Estimates, from a fitted model

# ML-estimated elastic constant C11 [GPa]; ML-estimated elastic modulus [GPa]; ML-estimated volume per atom [Å^3]; ML-estimated formation enthalpy [eV/atom]; ML-estimated thermal conductivity [W/(cm K)]
Ba3Cl2O10 is 60 42 15.6 -1.5 0.0193
Ti0.25W0.75 (space group P63/mmc) is 400 280 15.9 -0.06 0.58
YBaO3 is 210 140 16.3 -3.3 0.064
F0.3Nb0.7 is 270 180 15.3 -1.2 0.185
Mo3Sb6.54Te0.46 (space group Im-3m) is 180 150 22 -0.11 0.0434
N1.92Au0.08 is 7.9 7.8 16.8 0.44 0.0182
MoC is 618 546 10.3 -0.19 1.30
Na3P4I3O19 is 72 53 13.9 -1.7 0.0146
Sn0.9Al0.1 is 66 45 26 -0.06 0.288
Cs7Ga2F13 is 46 30 21 -3.1 0.0077
Ni0.7Mg0.3O (space group Fm-3m) is 310 250 9.2 -1.8 0.169
Mg1.98Sc0.02Si is 120 110 21 -0.23 0.062
RuSi0.93Ge0.07 is 370 280 13.0 -0.63 0.084
Hg3I4Cl is 20 17 37 -0.40 0.00340
ZnCo is 190 160 12.4 -0.11 0.437
Ru2.992S0.16O3.84 is 400 230 10.6 -1.0 0.085
Mo3Ti6.07Te0.93 is 230 170 17.0 -0.29 0.075
SrMn(CO3)2 is 170 90 11.9 -2.2 0.0285
La0.86Pt0.14 is 47 39 34 -0.40 0.0270
Cs2AgLaBr6 is 38 21 37 -1.9 0.00326
ZnInPd2 is 150 100 15.6 -0.61 0.71
Ca2AlAu is 73 55 26 -0.55 0.269
V0.96Mo0.04Si is 330 280 13.3 -0.52 0.153
Mg0.99Zn0.01O2H2 is 160 90 8.2 -1.9 0.150